{"formula": "In4Co3Ni3S4", "sg": "I213", "case": "(110) surface", "xc": "ML-RPBE", "RPBE-calculated adsorption energy E_ads for OOH [eV]": 3.3}
{"formula": "monoclinic HfNbCN", "sg": "P2/m, #10", "case": "(101)-oriented surface", "xc": "ML-DFT (r2SCAN)", "energy of oxygen adsorption with the regularized-restored SCAN (r²SCAN) functional [eV]": -1.0}
{"formula": "triclinic GaVSi₇O₁₈", "sg": "P1, #1", "case": "(-111)-oriented surface", "xc": "ML-RPBE", "H adsorption energy (RPBE) [eV]": -1.3}
{"formula": "monoclinic Lu₂MgTiO₆", "sg": "P2₁/c, #14", "case": "(111)-oriented surface", "xc": "an ML model of the study of adsorption in HSE06+D4 (starting from r²SCAN's structures)", "HSE06-D4 adsorption energy of CH₃ [eV]": 0.7}
{"formula": "tetragonal BaNb₉Zn₄", "sg": "I4/mcm, #140", "case": "(001)-oriented surface", "xc": "ML-RPBE", "RPBE-calculated adsorption energy E_ads for CO [eV]": -1.3}
{"formula": "KHf2CuPd2", "sg": "P6/mmm", "case": "(10-13) surface", "xc": "ML-DFT (r2SCAN)", "energy of fluorine adsorption with the regularized-restored SCAN (r²SCAN) functional [eV]": -2.7}
{"formula": "tetragonal TiTaB₂", "sg": "I4₁md, #109", "case": "(100)-oriented surface", "xc": "an ML model of the study of adsorption in HSE06+D4 (starting from r²SCAN's structures)", "adsorption energy of sulfur from HSE06 with the D4 dispersion correction [eV]": -3.7}
{"formula": "CuNi9O10", "sg": "P-1", "case": "(-111) surface", "xc": "an ML model of the study of adsorption in HSE06 (starting from r²SCAN+rVV10's structures)", "adsorption energy E_ads of S at the HSE06 level [eV]": 0.3}
{"formula": "Sc3GaN", "sg": "Pm-3m", "case": "(100) surface", "xc": "ML-RPBE", "S adsorption energy (RPBE) [eV]": -3.7}
{"formula": "triclinic Ca₈Mo₁₅O₂₉(TeO₃)", "sg": "P1, #1", "case": "(110)-oriented surface", "xc": "ML-RPBE", "RPBE-calculated adsorption energy E_ads for OH [eV]": -1.1}
{"formula": "Ta2PtSe6", "sg": "C2/m", "case": "(100) surface", "xc": "ML-RPBE", "H adsorption energy (RPBE) [eV]": 0.5}
{"formula": "tetragonal Mn₇GaN₂", "sg": "P4/mmm, #123", "case": "(001)-oriented surface", "xc": "an ML model of the study of adsorption in HSE06+D4 (starting from r²SCAN+rVV10's structures)", "adsorption energy of sulfur from HSE06 with the D4 dispersion correction [eV]": -2.0}